{"formula": "La2Mn2O3S2", "sg": "I4/mmm", "case": "at 300 K", "xc": "ML-r2SCAN", "4ph percentage of the scattering rate of heat-carrying modes": 18.7}
{"formula": "HfIr3Mo2", "sg": "P-3m1", "xc": "ML-r2SCAN+D4", "total magnetic moment per atom [μ_B/atom]": 0.000}